{"compound": "BiOBr(001)/Ba2ZnN2(001) interface, coincidence cell 2", "method": "ML-r2SCAN+rVV10 with HSE06 band edges", "barrier height for holes going from BiOBr to Ba2ZnN2 [eV]": -2.86}
{"compound": "Cu2O(SO4)", "space_group": "I41/amd", "method": "ML-DFT (r2SCAN)", "remark": "without LO-TO splitting", "highest-frequency Γ mode without LO–TO splitting [cm^-1]": 1177}
{"compound": "Si13H11ClF2N2O3", "space_group": "P-1, #2", "method": "ML-r2SCAN+rVV10", "electron effective mass m* [m₀]": 2.66}
{"compound": "LiBaB5O9", "space_group": "P21/c, #14", "system": "substitutional Ni on the Li site, Δμ at the growth limit of lowest defect ΔHf", "method": "ML-r2SCAN with HSE06 band edges", "remark": "further charges may be stable", "defect formation energy at mid-gap [eV]": 1.22}
{"compound": "CuZn7Ge8As16", "space_group": "P1", "system": "neutral As vacancy, As-rich", "method": "ML-DFT (r2SCAN)", "formation enthalpy [eV]": 1.33}
{"compound": "MgHg2ZnSe4", "space_group": "I-4, #82", "system": "substitutional N on the Se site", "method": "ML-r2SCAN+rVV10 with HSE06 band edges", "remark": "further charges may be stable", "acceptor level (0/1-) above Ev [eV]": 0.11}
{"compound": "Ba3Fe3NbSi2O14", "space_group": "P321", "method": "ML-hybrid DFT (HSE06)", "optical permittivity ε_opt": 3.58}
{"compound": "Sr15Zn9Si5Pd6", "space_group": "C2/m, #12", "method": "ML-DFT (r2SCAN)", "shear elastic modulus [GPa]": 19.5}
{"compound": "NbCr2VO6", "space_group": "R3, #146", "method": "ML-r2SCAN+U", "remark": "without LO-TO splitting", "highest-frequency Γ mode without LO–TO splitting [cm^-1]": 694}
{"compound": "MoPd5Zn4", "space_group": "P-62m, #189", "method": "ML-DFT (r2SCAN)", "ωp [eV]": 4.50}
{"compound": "1L MoSe2 in contact with Ir(110)", "method": "ML-r2SCAN+rVV10 with HSE06 band edges", "remark": "this method failed a lab check", "ΦBn [eV]": 0.89}
{"compound": "Ag2CdSiTe3S", "space_group": "Cm, #8", "system": "temperature: 300", "method": "ML-DFT (r2SCAN)", "r2SCAN-BTE orientationally averaged lattice thermal conductivity at 300 K in the isotopically pure limit [W/m-K]": 0.64}
{"compound": "KRb2Re3Bi6O21", "space_group": "C2/m, #12", "system": "(4 0 -3) surface plane, from the bulk band edges", "method": "ML-r2SCAN+U", "ionization energy [eV]": 6.03}
{"compound": "SrNiF6", "space_group": "C2/m, #12", "system": "(0 0 1) surface plane, from the bulk band edges", "method": "ML-hybrid DFT (HSE06)", "ionization energy [eV]": 10.83}
{"compound": "Cs4MoO5", "space_group": "I4", "method": "ML-DFT (r2SCAN)", "E_f [eV per atom]": -1.92}
{"compound": "Ba3Zn9Au2", "space_group": "Immm, #71", "method": "ML-DFT (r2SCAN)", "ωp [eV]": 3.64}